Crystal, Symmetry, System, Theory, Remark, Result
Sb, "R-3m, #166", dilute-limit W incorporation, ML-r²SCAN+rVV10, -, solution energy referenced to the solute's elemental chemical potential 3.2 eV
"P21212 Pd7Se4(010) on F-43m CdSe(110), fit 2", -, -, ML-r²SCAN+rVV10, this method failed a lab check, interfacial work of separation 1.1 J/m^2
Mn₃Fe₃IrWO₁₂, "P4/m, #83", -, ML-r²SCAN+U and HSE06, -, static εr 29
amorphous Si87B13 oxynitride with 10% N, -, -, ML-r²SCAN+rVV10, a learned potential made the glass, Young's modulus 72 GPa
tetragonal BaTiO₃ (110) on monoclinic HfZrO₄ (10-2) [ferroelectric hafnia (210)], -, -, ML-r²SCAN+rVV10 with HSE06 band edges, -, valence-band offset (film minus the substrate) 0.1 eV
SiO₂ (001) (α-cristobalite structure)–CuZn (110) interface, -, -, ML-r²SCAN+rVV10, this method failed a lab check, interfacial work of separation 1.6 J/m^2
VZnFeIr₆Ru, "Cm, #8", -, ML-r2SCAN meta-GGA, -, estimated band gap 0.0 eV
RbTlIn₂FeSiSe₇, "C2, #5", -, ML-r²SCAN+rVV10, -, me* 5 mₑ
Li2SrBi2O2N2, P42/m, -, ML-r2SCAN meta-GGA, -, estimated band gap 1.4 eV
Na₂PbNpCl₈, "P2/m, #10", -, ML-r²SCAN+rVV10, -, effective mass of a hole (m*h) 2.2 mₑ
Na₁₄LaReGe₄O₂₀, "I-4, #82", -, ML-GW (G0W0@HSE06), -, estimated band gap 4.7 eV
SrLaAl₇TlZnAg₅, "P3m1, #156", -, ML-r2SCAN meta-GGA, -, plasma energy 4.1 eV